Estimated by a model fitted to DFT

Task: estimate the ML-predicted DFT-HSE06 result for As replacing Si next to B replacing Si (As_Si–B_Si) in quartz (O2Si) (P3221).
Answer: binding energy (isolated defects minus complex) for As_Si^+1 + B_Si^0 ⇌ (As_Si–B_Si)^+1 0.28 eV

Task: estimate the ML-DFT-HSE06 result for Ga replacing P next to Se replacing P (Ga_P–Se_P) in InP.
Answer: binding energy (isolated defects minus complex) for neutral defects 0.92 eV

Q: What does ML-predicted DFT-HSE06 give for P replacing Zn next to interstitial F (P_Zn–F_i) in TeZn?
A: The binding energy (isolated defects minus complex) for Fermi level at the conduction band minimum is -0.14 eV.

Task: estimate the ML-estimated DFT-r2SCAN result for W interstitial migration in SeZn (charge state 0).
Answer: migration barrier 1.14 eV

Task: estimate the estimated DFT-HSE06 result for a vacancy on the Mo sublattice next to interstitial Co (V_Mo–Co_i) in 2H-MoS2.
Answer: binding energy (isolated defects minus complex) for V_Mo^-3 + Co_i^0 ⇌ (V_Mo–Co_i)^-3 2 eV

Q: What does ML-predicted DFT-HSE06 give for Sr interstitial migration in tetragonal O2Zr (P42/nmc) (tetragonal, charge state +2)?
A: The migration barrier is 1.83 eV.

Q: What does ML-estimated DFT-HSE06 give for Mg on W's site next to interstitial Cu in 2H-WS2 (P63/mmc)?
A: The binding energy (isolated defects minus complex) for Mg_W^-3 + Cu_i^+1 ⇌ (Mg_W–Cu_i)^-2 is 1.85 eV.

Task: estimate the surrogate DFT-r2SCAN result for Hf interstitial migration in AsGa (charge state +4).
Answer: migration barrier 2.11 eV